Estimated by a model fitted to DFT

1. cubic NaF(100)/fluorite-type RaF2(111) interface: ML-predicted r2SCAN+rVV10 separation work 0.69 J m⁻²